Q: What does ML-r²SCAN+rVV10 give for amorphous Ta60Ti20Bi13Hf7 oxide (remark: a learned potential made the glass)?
A: The ρ is 7.3 g/cm^3.

Q: What does ML-r²SCAN+rVV10 give for melt-quenched amorphous (SiO2)0.601(P2O5)0.231(Al2O3)0.168 (remark: a learned potential made the glass)?
A: The ρ is 2.4 g/cm^3.

Task: estimate the ML-r²SCAN result for a-Fe73Pb11Co7B9 (at.%) (remark: a learned potential made the glass).
Answer: ρ 8.2 g/cm^3

Q: What does ML-r²SCAN+rVV10 give for Nb0.71Ti0.29O2.355 glass (remark: a learned potential made the glass)?
A: The ρ is 4.2 g/cm^3.

Q: What does ML-r²SCAN give for melt-quenched amorphous Co66Hf6P20Se8 (at.%) (remark: a learned potential made the glass)?
A: The ρ is 8.5 g/cm^3.

Task: estimate the ML-r²SCAN+rVV10 result for melt-quenched amorphous W0.34Sr0.33Zr0.25Si0.08O0.94N0.71 (remark: a learned potential made the glass).
Answer: ρ 5.8 g/cm^3

Task: estimate the ML-r²SCAN+rVV10 result for melt-quenched amorphous As51Sb21Se28 (at.%) (remark: a learned potential made the glass).
Answer: ρ 5.1 g/cm^3

Q: What does ML-r²SCAN+rVV10 give for melt-quenched amorphous (Ta2O5)0.533(Al2O3)0.336(PbO)0.131 (remark: a learned potential made the glass)?
A: The ρ is 6.5 g/cm^3.

Q: What does ML-r²SCAN+rVV10 give for melt-quenched amorphous (TiO2)0.54(SiO2)0.31(BaO)0.15 (remark: a learned potential made the glass)?
A: The ρ is 3.7 g/cm^3.

Q: What does ML-r²SCAN give for a-Co57Sc6Hf4B33 (at.%) (remark: a learned potential made the glass)?
A: The ρ is 7.9 g/cm^3.

Q: What does ML-r²SCAN+rVV10 give for melt-quenched amorphous (La2O3)0.296(HfO2)0.43(Lu2O3)0.185(SiO2)0.089 (remark: a learned potential made the glass)?
A: The ρ is 7.6 g/cm^3.

Q: What does ML-r²SCAN+rVV10 give for melt-quenched amorphous (In2O3)0.254(ZnO)0.338(Al2O3)0.155(SnO2)0.254 (remark: a learned potential made the glass)?
A: The ρ is 5.9 g/cm^3.

Task: estimate the ML-r²SCAN result for amorphous Fe67B10Si18Ti5 (remark: a learned potential made the glass).
Answer: ρ 6.7 g/cm^3

Task: estimate the ML-r²SCAN+rVV10 result for melt-quenched amorphous (Al2O3)0.242(MgO)0.41(HfO2)0.298(TiO2)0.05 (remark: a learned potential made the glass).
Answer: ρ 5.1 g/cm^3

Task: estimate the ML-r²SCAN+rVV10 result for melt-quenched amorphous In8Ge18Se74 (at.%) (remark: a learned potential made the glass).
Answer: ρ 4.4 g/cm^3

Task: estimate the ML-r²SCAN+rVV10 result for melt-quenched amorphous Si0.57Al0.43O0.77N0.68 (remark: a learned potential made the glass).
Answer: ρ 2.9 g/cm^3

Q: What does ML-r²SCAN+rVV10 give for melt-quenched amorphous W28Si24Te48 (at.%) (remark: a learned potential made the glass)?
A: The ρ is 7.1 g/cm^3.

Task: estimate the ML-r²SCAN+rVV10 result for melt-quenched amorphous Ge12Si11Te68Se9 (at.%) (remark: a learned potential made the glass).
Answer: ρ 5.0 g/cm^3

Q: What does ML-r²SCAN+rVV10 give for melt-quenched amorphous (Ga2O3)0.353(HfO2)0.475(Ta2O5)0.086(TiO2)0.086 (remark: a learned potential made the glass)?
A: The ρ is 7.0 g/cm^3.

Q: What does ML-r²SCAN+rVV10 give for amorphous Sb40Ge9Se51 (remark: a learned potential made the glass)?
A: The ρ is 5.2 g/cm^3.

Q: What does ML-r²SCAN+rVV10 give for melt-quenched amorphous In17S83 (at.%) (remark: a learned potential made the glass)?
A: The ρ is 3.0 g/cm^3.

Q: What does ML-r²SCAN+rVV10 give for melt-quenched amorphous HfO2–TeO2–SiO2 (80 mol% HfO2, 15 mol% TeO2, 5 mol% SiO2) (remark: a learned potential made the glass)?
A: The ρ is 8.3 g/cm^3.

Q: What does ML-r²SCAN+rVV10 give for melt-quenched amorphous (B2O3)0.361(SiO2)0.395(BaO)0.245 (remark: a learned potential made the glass)?
A: The ρ is 3.0 g/cm^3.

Q: What does ML-r²SCAN+rVV10 give for melt-quenched amorphous (Al2O3)0.667(GeO2)0.267(ZrO2)0.067 (remark: a learned potential made the glass)?
A: The ρ is 3.6 g/cm^3.

Task: estimate the ML-r²SCAN+rVV10 result for amorphous Y58Ti42 oxide (remark: a learned potential made the glass).
Answer: ρ 4.7 g/cm^3

Task: estimate the ML-r²SCAN+rVV10 result for melt-quenched amorphous Al0.49Hf0.38Si0.1Zr0.03O1.01N0.5 (remark: a learned potential made the glass).
Answer: ρ 6.2 g/cm^3

Q: What does ML-r²SCAN+rVV10 give for melt-quenched amorphous (Al2O3)0.271(Nb2O5)0.279(HfO2)0.45 (remark: a learned potential made the glass)?
A: The ρ is 5.6 g/cm^3.

Q: What does ML-r²SCAN+rVV10 give for melt-quenched amorphous Zr0.47Hf0.23Al0.17Si0.13O1.02N0.6 (remark: a learned potential made the glass)?
A: The ρ is 6.0 g/cm^3.

Q: What does ML-r²SCAN+rVV10 give for amorphous Si38La28Zr25N9 oxide (remark: a learned potential made the glass)?
A: The ρ is 4.6 g/cm^3.

Task: estimate the ML-r²SCAN+rVV10 result for amorphous Si60B21Sc19 oxide (remark: a learned potential made the glass).
Answer: ρ 2.4 g/cm^3

Task: estimate the ML-r²SCAN+rVV10 result for melt-quenched amorphous Zn12In6Se82 (at.%) (remark: a learned potential made the glass).
Answer: ρ 4.6 g/cm^3

Q: What does ML-r²SCAN+rVV10 give for melt-quenched amorphous Hf0.83Y0.17O0.82N0.73 (remark: a learned potential made the glass)?
A: The ρ is 9.2 g/cm^3.